Machine-learning estimates, not calculations

Crystal & Method & Remark & Result \\
\hline
P6/mmm LaCu2(0001) on I4/mmm Bi2O2Te(101) & ML-r2SCAN+rVV10 & this method failed a lab check: work of separation & work of separation (WoS) 1.92 J m-2 \\
TaN(10-10) [P-62m]/rhombohedral Ni3Se2(11-20) junction & ML-r2SCAN+rVV10 & - & work of separation (WoS) 3.86 J m-2 \\
orthorhombic YSi(111)/hexagonal WS2(0001) junction & ML-r2SCAN+rVV10 & this method failed a lab check: work of separation & work of separation (WoS) 0.63 J m-2 \\
Ca(111)/Ta-terminated TaN(10−11) (tungsten carbide type) & ML-r2SCAN+rVV10 & this method has passed no lab check, and failed one on pairs that react & interfacial cleavage energy 2.28 J m-2 \\
orthorhombic ZrPtGe(100)/bcc W(110) junction & ML-r2SCAN+rVV10 & - & work of separation (WoS) 3.93 J m-2 \\
orthorhombic Pd2B(110)/ZrSi2-type HfGe2(001) junction & ML-r2SCAN+rVV10 & - & work of separation (WoS) 2.32 J m-2 \\
antifluorite Ir2P(111)/monoclinic BiVO4(11-1) junction & ML-r2SCAN+rVV10 & this method failed a lab check: work of separation & work of separation (WoS) 1.04 J m-2 \\
orthorhombic Sb2S3(101)/cubic Ge(100) junction & ML-r2SCAN+rVV10 & - & work of separation (WoS) 1.12 J m-2 \\
P6/mmm ScB2(10-11) on P-3m1 HfS2(0001) & ML-r2SCAN+rVV10 & this method failed a lab check: work of separation & work of separation (WoS) 0.85 J m-2 \\
P63/mcm Ti5Si3(0001) on P-3m1 Ag2BaS2(0001) & ML-r2SCAN+rVV10 & this method failed a lab check: work of separation & work of separation (WoS) 2.51 J m-2 \\
C2/m TaSb2(001) on Pmmn Cu3Sn(100) & ML-r2SCAN+rVV10 & - & work of separation (WoS) 2.35 J m-2 \\
bcc Mo(100)/tetragonal Y2BiO2(103) junction & ML-r2SCAN+rVV10 & - & work of separation (WoS) 2.56 J m-2 \\
Fm-3m HfO2(111) on R-3m RbLuSe2(11-20) & ML-r2SCAN+rVV10 & - & work of separation (WoS) 0.87 J m-2 \\
Fm-3m Ni(111) on Cc Cu2SiSe3(010) & ML-r2SCAN+rVV10 & this method failed a lab check: work of separation & work of separation (WoS) 2.21 J m-2 \\
P6322 Ni3N(10-11) on P4/mbm Mo3B2(201) & ML-r2SCAN+rVV10 & - & work of separation (WoS) 4.64 J m-2 \\
tetragonal FePt(001)/monoclinic ZnV2O6(201) junction & ML-r2SCAN+rVV10 & this method failed a lab check: work of separation & work of separation (WoS) 2.44 J m-2 \\
fcc Rh(111)/orthorhombic V3B4(110) junction & ML-r2SCAN+rVV10 & - & work of separation (WoS) 4.98 J m-2 \\
orthorhombic CoGe2(111)/tetragonal Cr5B3(001) junction & ML-r2SCAN+rVV10 & - & work of separation (WoS) 4.68 J m-2 \\
RuAl(110)/X1 oxyorthosilicate-type La2SiO5(−101) & ML-r2SCAN+rVV10 & this method failed a lab check: a work of adhesion's change between two substrates & interfacial cleavage energy 1.21 J m-2 \\
tetragonal Bi2O2Se(112)/PbFCl-type NdSF(001) junction & ML-r2SCAN+rVV10 & - & work of separation (WoS) 0.5 J m-2 \\
cubic RuAl(110)/half-Heusler YNiSb(110) junction & ML-r2SCAN+rVV10 & this method failed a lab check: work of separation & work of separation (WoS) 2.8 J m-2 \\
wurtzite-derived Zn2PN3(100)/cubic Cu3NbS4(110) junction & ML-r2SCAN+rVV10 & - & work of separation (WoS) 0.8 J m-2 \\
I-43d Cu15Si4(110) on F-43m HoAuSn(110) & ML-r2SCAN+rVV10 & this method failed a lab check: work of separation & work of separation (WoS) 2.5 J m-2 \\
tetragonal Ta2Se(001)/hexagonal Ru(0001) junction & ML-r2SCAN+rVV10 & - & work of separation (WoS) 1.56 J m-2 \\
fcc Al(111)/rutile CoF2(101) junction & ML-r2SCAN+rVV10 & this method failed a lab check: work of separation & work of separation (WoS) 1.14 J m-2 \\
Fm-3m Co(110) on R-3c AlF3(10-11) & ML-r2SCAN+rVV10 & this method failed a lab check: work of separation & work of separation (WoS) 0.66 J m-2 \\
hexagonal Co(0001)/monoclinic CuAl(11-2) junction & ML-r2SCAN+rVV10 & - & work of separation (WoS) 3.37 J m-2 \\
Sr(001)/C-terminated antiperovskite-type Ti3AlC(001) & ML-r2SCAN+rVV10 & this method has passed no lab check, and failed one on pairs that react & interfacial cleavage energy 1.44 J m-2 \\
Sb(0001)/N-terminated δ-MoN-type MoN(11−20) & ML-r2SCAN+rVV10 & this method has passed no lab check, and failed one on pairs that react & interfacial cleavage energy 0.4 J m-2 \\
I4/mmm SnF4(001) on R-3m CuInO2(11-20) & ML-r2SCAN+rVV10 & - & work of separation (WoS) 0.47 J m-2 \\
α-CdP2(010)/cubic RbI(100) junction & ML-r2SCAN+rVV10 & - & work of separation (WoS) 0.44 J m-2 \\
P63/mmc Hf(0001) on P-31m PbSb2O6(11-20) & ML-r2SCAN+rVV10 & this method failed a lab check: work of separation & work of separation (WoS) 5.31 J m-2 \\